Ti3Pd5 (P4/mmm), (100) surface | ML-DFT-r2SCAN | work function Φ: 4.15 eV